# Estimates from a network trained on simulations for materials that may not exist (not calculations)

Compound & Symmetry & System & Theory & Remark & Result \\
\hline
Cr$_{3}$Ca–Al$_{2}$O$_{3}$ interface & - & - & ML-r2SCAN & a learned potential made the glass; this method failed a lab check & effective gate work function φ$_{m}$,eff 3.30 eV \\
CaO$_{6}$RuYZn & P1 & - & ML-r2SCAN & - & hole effective mass 5.2 m_0 \\
cubic KMgH$_{3}$(110)/tetragonal AlInAs$_{2}$(001) [zincblende (100)] stack & - & - & ML-r2SCAN+rVV10 & this method failed a lab check & work of separation 0.81 J/m² \\
Al$_{2}$BiSe$_{4}$ & P4/nnc & - & ML-r2SCAN & - & electronic dielectric permittivity ε$_{el}$ (r2SCAN meta-GGA) 6.84 \\
AgGa$_{5}$Zn$_{6}$ & Pmmm & - & ML-r2SCAN & - & Drude plasma energy ħΩ_p 8.88 eV \\
As$_{2}$MnS$_{7}$ & P2$_{1}$/c & - & ML-r2SCAN+U & - & average electron effective mass 2.06 m_0 \\
amorphous Si$_{0.51}$K$_{0.35}$B$_{0.07}$Na$_{0.07}$O$_{1.335}$ & - & - & ML-r2SCAN+rVV10 & a learned potential made the glass & Young's modulus E 34.2 GPa \\
AlNaS$_{3}$Zn & Cc & - & ML-r2SCAN & - & hole effective mass 1.69 m_0 \\
Ba6PN & C2/m & (001) surface & an ML model of the study of adsorption in HSE06 (starting from r2SCAN's structures) & - & adsorption energy E$_{ads}$ of OH calculated with the HSE06 hybrid functional -2.12 eV \\
Ge$_{2}$Lu$_{2}$O$_{7}$ & C2/m & substitutional As on the Ge site, optimal growth conditions for forming the defect & ML-r2SCAN with HSE06 band edges & further charges may be stable & formation energy with the Fermi level at midgap 0.37 eV \\
Fm-3m LaSe(100) on I4/mmm Sr2TiO4(001), fit 2 & - & - & ML-r2SCAN+rVV10 with HSE06 band edges & this method failed a lab check & n-type Schottky barrier height 0.02 eV \\
La$_{7}$O$_{30}$Rh$_{7}$Sr$_{3}$Ti$_{3}$ & P1 & - & ML-r2SCAN+U & - & hole effective mass 4.2 m_0 \\
CaGeO$_{3}$(010) slab & P2$_{1}$/c & - & ML-r2SCAN & - & ionisation energy 6.52 eV \\
CaS$_{6}$Sr$_{2}$U & P2$_{1}$/c & - & ML-HSE06 & - & estimated band gap 2.24 eV \\
ordered RbI$_{0.5}$Br$_{0.25}$Cl$_{0.25}$ & P2/m & Br vacancy defect, optimal growth conditions for forming the defect & ML-r2SCAN+rVV10 with HSE06 band edges & further charges may be stable & formation energy with the Fermi level at midgap -0.32 eV \\
Ga$_{4}$Ir$_{4}$OSn$_{16}$ & F$\bar{4}$3m & - & ML-r2SCAN & - & shear elastic modulus 30.5 GPa \\
glassy SiO$_2$-Ta$_2$O$_5$ (25 mol% Ta$_2$O$_5$, balance SiO$_2$) & - & - & ML-r2SCAN & a learned potential made the glass & estimated bandgap with tail states 4.08 eV \\
Au$_{5}$GeSr$_{2}$ & P$\bar{1}$ & - & ML-r2SCAN & - & shear elastic modulus 18.3 GPa \\
Y2Mo3O12 & P-421m & (100) surface, from the bulk band edges & ML-HSE06 & - & ionisation energy 9.37 eV \\
interface of In$_{0.125}$Ga$_{0.875}$P with MgS$_{0.5625}$Se$_{0.4375}$ (substrate: GaAs(110)) & - & - & ML-HSE06 + spin-orbit coupling & this method failed a lab check & valence band discontinuity ΔE$_{v}$ (positive if higher in In$_{0.125}$Ga$_{0.875}$P) 1.75 eV \\
ordered Hf$_{0.5}$Ti$_{0.5}$O$_{2}$ & Cmmm & Hf and Ti on each other's sites, charge: 0 & ML-r2SCAN & - & ΔE for site exchange of a nearby atom pair -0.11 eV \\
MoRh3 on AlGaN2(000-1) & - & - & ML-r2SCAN & - & interface energy 1.81 J/m² \\
amorphous Te53Hf47 oxide & - & - & ML-r2SCAN+rVV10 & a learned potential made the glass & Young's modulus E 69 GPa \\
Hf3AlC & Cmcm & (010) surface & ML-r2SCAN & - & surface energy σ 2.12 J/m² \\
GaN with a BeO$_{0.86}$N$_{0.1}$ overlayer & - & - & ML-r2SCAN with hybrid band edges & a learned potential made the glass; this method failed a lab check & conduction band discontinuity ΔE$_{c}$ (positive if higher in Be$_{1}$O$_{0.86}$N$_{0.1}$) 3.04 eV \\
TiCdCu2Ag4P16 & Fddd & - & ML-r2SCAN & - & hole effective mass 0.66 m_0 \\
amorphous Ge$_{48}$S$_{15}$Se$_{37}$ & - & - & ML-r2SCAN & a learned potential made the glass & total dielectric constant (electronic + ionic) 18.5 \\
amorphous SiLaAlO$_{x}$N$_{y}$ (Si:La:Al = 55:35:10, O:N = 69:31) & - & - & ML-r2SCAN & a learned potential made the glass & total dielectric constant (electronic + ionic) 13.7 \\
Mg3Pd6Ga2Bi & I4/mmm & - & ML-r2SCAN & - & electron-phonon resistivity at 300 K 18.3 μΩ·cm \\
Ca$_{4}$Fe$_{10}$Mg$_{6}$O$_{25}$ & Ima2 & - & ML-r2SCAN+U & - & K$_{0}$ 148 GPa \\
monolayer GaTe/Pb(100) & - & - & ML-r2SCAN+rVV10 with HSE06 band edges & this method failed a lab check & n-type Schottky barrier height 0.49 eV \\
crystalline Zr3HfN4 on amorphous SiO2 & - & - & ML-r2SCAN & a learned potential made the glass; this method failed a lab check & effective gate work function φ$_{m}$,eff 3.53 eV \\